| Formula | Symmetry | Case | Theory | Remark | Transition level above valence band (+1/0) [eV] |
|---|---|---|---|---|---|
| Rb3Sb | P63/mmc | interstitial H | ML-HSE06 hybrid DFT | further charges may be stable | 0.58 |
| Li2Mg2(SO4)3 | Pbcn | Cu on Mg's site | ML-HSE06 hybrid DFT | further charges may be stable | 0.16 |
| Ag3AuSe2 | I4132 | interstitial H | ML-HSE06 hybrid DFT | further charges may be stable | 0.89 |
| Cu<sub>2</sub>ScGaO<sub>4</sub> | P-3m1 | silicon replacing gallium (SiGa) | ML-r²SCAN with HSE06 band edges | further charges may be stable | 2.43 |
| SrTeSe<sub>2</sub> | Pm | hydrogen interstitial (H<sub>i</sub>) | ML-r²SCAN+rVV10 with HSE06 band edges | further charges may be stable | 0.92 |
| AlN | P63mc | Si on Al's site | ML-PBE0 | further charges may be stable | 5.78 |
| ordered In<sub>0.875</sub>Ga<sub>0.125</sub>P | F-43m | zirconium replacing gallium (ZrGa) | ML-HSE06 hybrid DFT | further charges may be stable | 1.30 |
| ordered InAs<sub>0.875</sub>P<sub>0.125</sub> | F-43m | hydrogen interstitial (H<sub>i</sub>) | ML-HSE06 hybrid DFT | further charges may be stable | 0.53 |
| WO(P<sub>2</sub>O<sub>7</sub>) | C2/m | hydrogen interstitial (H<sub>i</sub>) | ML-HSE06 hybrid DFT | further charges may be stable | 2.64 |
| magnesium germanide | Fm-3m | aluminum replacing magnesium (AlMg) | ML-r²SCAN with HSE06 band edges | further charges may be stable | 0.49 |
| caesium sulfide | Fm-3m | vacant sulfur site (VS) | ML-r²SCAN with HSE06 band edges | further charges may be stable | 2.44 |
| SrTiTeO<sub>6</sub> | P312 | vacant oxygen site (VO) | ML-r²SCAN with HSE06 band edges | further charges may be stable | 2.31 |
| Cd<sub>5</sub>OSe<sub>4</sub> | I-4m2 | native selenium interstitial (Se<sub>i</sub>) | ML-HSE06 hybrid DFT | further charges may be stable | 0.68 |
| Zn<sub>3</sub>InGaO<sub>6</sub> | R3m | iron replacing zinc (FeZn) | ML-HSE06 hybrid DFT | further charges may be stable | 2.14 |
| CuP<sub>10</sub> | P-1 | gold replacing phosphorus (AuP) | ML-r²SCAN+rVV10 with HSE06 band edges | further charges may be stable | 0.25 |
| Ba<sub>3</sub>AlF<sub>9</sub> | Pnma | silicon replacing aluminum (SiAl) | ML-HSE06 hybrid DFT | further charges may be stable | 6.96 |
| Ba<sub>2</sub>PO<sub>3</sub>N | Pnma | carbon replacing oxygen (CO) | ML-HSE06 hybrid DFT | further charges may be stable | 1.85 |
| C<sub>6</sub>H<sub>9</sub>O<sub>9</sub>P<sub>3</sub> | P-1 | indium replacing oxygen (InO) | ML-HSE06 hybrid DFT | further charges may be stable | 2.55 |
| AgZn$_2$GaO$_4$ | I$\bar{4}$2m, tetragonal | Tb atom occupying an Ag lattice site | ML-HSE06 hybrid DFT | further charges may be stable; 4f levels left out | 1.62 |
| Ba<sub>2</sub>MgBiSb | Cmc2<sub>1</sub> | native barium interstitial (Ba<sub>i</sub>) | ML-r²SCAN with HSE06 band edges | further charges may be stable | 1.14 |
| GaSe<sub>2</sub> | P1 | hydrogen interstitial (H<sub>i</sub>) | ML-r²SCAN+rVV10 with HSE06 band edges | further charges may be stable | 0.74 |
| ZnBeGe2N4 | I-4 | Li on Be's site | ML-DD-RSH-CAM | further charges may be stable | 0.31 |
| CaHg<sub>7</sub>Zn<sub>8</sub>S<sub>16</sub> | P1 | native sulfur interstitial (S<sub>i</sub>) | ML-r²SCAN+rVV10 with HSE06 band edges | further charges may be stable | 0.61 |
| beryllium chloride | Ibam | gallium replacing beryllium (GaBe) | ML-r²SCAN+rVV10 with HSE06 band edges | further charges may be stable | 3.72 |
| LiLaHf<sub>2</sub>N<sub>4</sub> | Cmcm | praseodymium replacing lithium (PrLi) | ML-r²SCAN with HSE06 band edges | further charges may be stable; 4f levels left out | 1.29 |
| sodium arsenide | P6<sub>3</sub>/mmc | native arsenic interstitial (As<sub>i</sub>) | ML-r²SCAN+rVV10 with HSE06 band edges | further charges may be stable | 0.53 |
| Fr2TlYF6 | Fm-3m | interstitial F | ML-r²SCAN with HSE06 band edges | further charges may be stable | 0.66 |
| MgPdP<sub>2</sub>O<sub>7</sub> | Imma | native palladium interstitial (Pd<sub>i</sub>) | ML-HSE06 hybrid DFT | further charges may be stable | 1.07 |
| Bi6SeO12 | R-3 | Sn on Bi's site | ML-r²SCAN with HSE06 band edges | further charges may be stable | 2.01 |
| SrCu<sub>2</sub>Se<sub>2</sub> | Pnma | selenium-on-strontium antisite (SeSr) | ML-DD-RSH-CAM | further charges may be stable | 0.05 |
| Sr<sub>6</sub>TiO<sub>8</sub> | Fm-3m | niobium replacing titanium (NbTi) | ML-HSE06 hybrid DFT | further charges may be stable | 4.07 |
| Ca2GeO4 | I4/mmm | interstitial O | ML-r²SCAN with HSE06 band edges | further charges may be stable | 0.77 |